Task: estimate the ML-r²SCAN+rVV10 result for monoclinic Bi2SbAsO8 (space group P21, no. 4).
Answer: predicted bandgap 3.0 eV

Q: What does ML-HSE06 give for the Ag vacancy in tetragonal AgAl2AsSe2 (space group I-4m2, no. 119) (remark: further charges may be stable)?
A: The E(0/−1) - E_VBM is 0.2 eV.

Task: estimate the ML-HSE06 + spin-orbit coupling result for a GaPSb (62.5% Sb)/CdMgS (18.75% Cd) heterostructure on a (001) AlP substrate (remark: this method failed a lab check).
Answer: conduction band offset of Cd0.1875Mg0.8125S with respect to GaP0.375Sb0.625 0.2 eV

Q: What does ML-r²SCAN+rVV10 give for orthorhombic La3AuN (space group Cmcm, no. 63)?
A: The predicted bandgap is 0.0 eV.

Task: estimate the ML-r2SCAN result for HfSiO4 with a crystalline MoOs overlayer (remark: a learned potential made the glass; this method failed a lab check).
Answer: effective metal work function 4.5 eV

Task: estimate the ML-r2SCAN result for AuTl2In3 (space group P-3m1).
Answer: shear modulus G 7 GPa

Task: estimate the ML-r²SCAN+rVV10 result for triclinic BiB3H2C2F2 (space group P-1, no. 2).
Answer: B0 36 GPa

Task: estimate the ML-r²SCAN with HSE06's shift result for a-Al–Hf–O–N (23.6 at.% Al, 15.7 at.% Hf, 48.6 at.% O and 12.1 at.% N) (remark: a learned potential made the glass; this method failed a lab check).
Answer: predicted Tauc optical gap 4.4 eV

Task: estimate the ML-r²SCAN+rVV10 result for the GaN(11−20) (wurtzite structure)–TiAl(101) interface (remark: this method failed a lab check).
Answer: reversible work per unit area to separate the interface into two free surfaces 2.7 J/m²

Q: What does ML-HSE06 give for Mg2ZnGe6Se15 (space group P-1)?
A: The predicted bandgap is 2.0 eV.

Q: What does ML-r²SCAN+rVV10 give for monoclinic K2SbAsS4 (space group Pc, no. 7)?
A: The B0 is 18 GPa.

Q: What does ML-r²SCAN, quasi-harmonic to first order give for tetragonal ordered Mg0.5Zn0.5O (space group I-42d, no. 122)?
A: The average linear CTE at 300 K (r2SCAN) is 4 ppm/°C.

Q: What does ML-r2SCAN give for triclinic Pr3ScNb9In7O39 (space group P-1, no. 2)?
A: The conduction-band effective mass is 2.5 mₑ.

Task: estimate the ML-r2SCAN result for Sr2Ti3O8 (space group P21/c).
Answer: high-frequency dielectric constant 4.4

Task: estimate the ML-HSE06 + spin-orbit coupling result for AlAs0.8125P0.1875/Al0.3125Ga0.6875As0.75Sb0.25 on Al0.25Ga0.75Sb(110) (remark: this method failed a lab check).
Answer: valence band offset of AlAs0.8125P0.1875 with respect to Al0.3125Ga0.6875As0.75Sb0.25 -0.5 eV

Q: What does ML-r2SCAN give for Al2O3 with a W3Ba overlayer (remark: a learned potential made the glass)?
A: The unrelaxed W_sep is 1.8 J/m².